| crystal | symmetry | method | distance to the next valence band [eV] |
|---|---|---|---|
| Na10H9N3OS | Pmm2 | ML-r2SCAN+rVV10 | 0.00 |
| C16H10N4O4 | P-1 | ML-r2SCAN+rVV10 | 0.12 |
| TaYO4 | C2/c | ML-r2SCAN | 0.15 |
| RbK2BF6 | C2/c | ML-r2SCAN | 0.00 |
| ordered Mg0.25Cd0.75Si2Ag4S7 | P-1 | ML-r2SCAN | 0.02 |
| Bi2Sr9Te6 | P-3m1 | ML-r2SCAN+rVV10 | 0.02 |
| melilite-type Be2Pr2GeO7 | - | ML-r2SCAN | 0.00 |
| C16H11FOSe | P-1 | ML-r2SCAN+rVV10 | 0.06 |